Source of all values: a machine-learned model estimating the named method's output, not calculations or measurements. Some random noise has been added.

We report the ML-estimated DFT-HSE06 interstitial-to-cluster binding energy for an extra Nb atom between lattice sites added to a vacant site bordered by one S in substitutional positions in Si (remark: all defects neutral) as 2.9 eV.
The short answer is that the ML-estimated DFT-HSE06 binding energy (neutral defects, energy cost of separating the pair) for the Li–Ga complex (Li_La–Ga_La) in hexagonal lanthanum oxide (P-3m1, No. 164) is about 0.4 eV.
If ML-estimated DFT-r2SCAN is used for an overlayer of Ag(001) on Al-terminated Ti2AlC(0001) with S at 3/4 monolayer coverage at the buried interface (remark: not checked against measurements), the resulting relaxed work of separation is about 0.58 J m⁻².
Result for Pt3Sn(111) bonded to InTaO4(010) with B at 0.20 monolayer coverage in between (remark: not checked against measurements), ML-estimated DFT-r2SCAN level, relaxed separation work (lower of the values for leaving the impurity on the film or on the substrate): about 1.1 J m⁻².
The entry for the zirconium–zirconium complex (Zrᵢ–Zrᵢ) in θ-aluminum(III) oxide records the ML-estimated DFT-HSE06 pairing energy for neutral defects (isolated defects minus complex) as about 0.75 eV.
The binding energy that ML-estimated DFT-HSE06 assigns to a pair of adjacent defects in ML WS2 comprising a vacancy left by a missing W atom and Ge at a site normally held by W (remark: all defects neutral) is about 1.35 eV.
In this work, the incremental binding energy (separate cluster and interstitial minus the combined complex, all neutral) for a vacancy whose nearest neighbours include two Be in Si with one Sc atom in an interstitial position attached at the ML-estimated DFT-HSE06 level is 3.8 eV.
For the binding energy Eb (neutral defects, energy cost of separating the pair) of the As-Ti pair (As_O–Tiᵢ) in monoclinic HZO (HfZrO₄) (Pc, an ordered alloy), ML-estimated DFT-HSE06 yields 3.28 eV.
